Machine-learning estimates for known or invented materials

Compound & Symmetry & Functional & Dimensionless Fröhlich hole–phonon coupling constant \\
\hline
PbSe$_2$F$_{10}$ & C2/c, monoclinic & ML-r2SCAN+rVV10 and r2SCAN & 11.0 \\
ordered Al$_{0.75}$In$_{0.25}$Sb$_{0.5}$As$_{0.5}$ & P-43m, cubic & ML-r2SCAN+rVV10 and r2SCAN & 0.187 \\